C10H11AuIN3 [P-1, No. 2] was studied in ML-DFT-HSE06, where its predicted E_g equals 3.4 eV.
Within ML-G0W0 with spin-orbit coupling, Mg5Ba2O7 [Cc, No. 9] is found to have a predicted E_g of 5.8 eV.
Within ML-DFT-HSE06, Ba4ZnO5 [I4/m, No. 87] is found to have a predicted E_g of 3.3 eV.
NaHgOsCl6 [C2, No. 5] was studied in ML-DFT-HSE06, where its predicted E_g equals 1.6 eV.
FrAg4SiO3(NH)(NH2) [P1, No. 1] was studied in ML-DFT-HSE06, where its predicted E_g equals 1.9 eV.
Within ML-DFT-HSE06, K3AlAs2 [P-1, No. 2] is found to have a predicted E_g of 1.0 eV.
Ca3Y2UN6 [P21] was studied in ML-DFT-HSE06, where its predicted E_g equals 2.6 eV.
ScMg14Zn [P4/mmm, No. 123] was studied in ML-DFT-HSE06, where its predicted E_g equals 0.0 eV.
Within ML-DFT-HSE06, Ti3V2RuO13 [R-3] is found to have a predicted E_g of 1.6 eV.
MgFeSe2 [R3m, No. 160] was studied in ML-HSEsol, where its predicted E_g equals 2.4 eV.
Rb2CeAg2Se4 [C2/m, No. 12] was studied in ML-GW (G0W0 from HSE06), where its predicted E_g equals 1.7 eV.
Within ML-DFT-HSE06, Cs3LiF4 [R-3c, No. 167] is found to have a predicted E_g of 7.4 eV.